glassy indium gallium titanium aluminum oxide (In0.46Ga0.19Ti0.18Al0.17O1.59); ML-r2SCAN+rVV10 (remark: a learned potential made the glass); per-atom formation energy -2.4 eV/atom